{"compound": "monoclinic C4H10N10O8P2Cd3", "space_group": "C2/c", "method": "ML-r2SCAN+rVV10", "electron density of states mass [m_e]": 0.80}